A fitted model's guesses for known or invented materials (not calculations):

## cubic PdCu3 (110) on top of cubic HoTl (111)
ML-r2SCAN+rVV10 results
remark: this method failed a lab check
work of separation W_sep: 3.3 J/m^2

## orthorhombic NbB (001) on top of orthorhombic BiGaO3 (100)
ML-r2SCAN+rVV10 results
remark: this method failed a lab check
work of separation W_sep: 2.5 J/m^2

## tetragonal CoGa3 (111) on top of cubic PtIn2 (111), coincidence cell 2
ML-r2SCAN+rVV10 results
remark: this method failed a lab check
work of separation W_sep: 1.8 J/m^2

## Fm-3m Au(111) on Pnma Sr2Ge(100)
ML-r2SCAN+rVV10 results
remark: this method failed a lab check
work of separation W_sep: 1.7 J/m^2

## trigonal Sb2Te (0001) on top of tetragonal Cu2HgGeS4 (110)
ML-r2SCAN+rVV10 results
remark: this method failed a lab check
work of separation W_sep: 0.4 J/m^2

## Fm-3m Au(111) on Pnnm CaCl2(110), fit 2
ML-r2SCAN+rVV10 results
remark: this method failed a lab check
work of separation W_sep: 0.4 J/m^2

## orthorhombic Te2SO7 (010) on top of cubic CdS (110)
ML-r2SCAN+rVV10 results
remark: this method failed a lab check
work of separation W_sep: 0.2 J/m^2

## orthorhombic Mo2C (010) on top of cubic La2Zr2O7 (110)
ML-r2SCAN+rVV10 results
remark: this method failed a lab check
work of separation W_sep: 1.4 J/m^2

## C2/m TaAs2(20-1) on R-3m NaScO2(10-14)
ML-r2SCAN+rVV10 results
remark: this method failed a lab check
work of separation W_sep: 0.6 J/m^2

## hexagonal Y5Ge3 (0001) on top of cubic Li (111)
ML-r2SCAN+rVV10 results
remark: this method failed a lab check
work of separation W_sep: 1.7 J/m^2

## hexagonal PtSb (10-11) on top of cubic ZrN (100)
ML-r2SCAN+rVV10 results
remark: this method failed a lab check
work of separation W_sep: 2.3 J/m^2

## tetragonal Ti5Se4 (100) on top of cubic Rb2TeCl6 (111)
ML-r2SCAN+rVV10 results
remark: this method failed a lab check
work of separation W_sep: 0.4 J/m^2

## P63/mmc AuSn(10-11) on P21/c As2S3(010)
ML-r2SCAN+rVV10 results
remark: this method failed a lab check
work of separation W_sep: 0.5 J/m^2

## cubic ErAs (100) on top of orthorhombic Sr2GeSe4 (100)
ML-r2SCAN+rVV10 results
remark: this method failed a lab check
work of separation W_sep: 0.6 J/m^2

## P63/mmc Nd(0001) on I4/m CsAgO(110)
ML-r2SCAN+rVV10 results
remark: this method failed a lab check
work of separation W_sep: 1.8 J/m^2

## trigonal BaMg2As2 (10-11) on top of cubic ErAs (100)
ML-r2SCAN+rVV10 results
remark: this method failed a lab check
work of separation W_sep: 0.9 J/m^2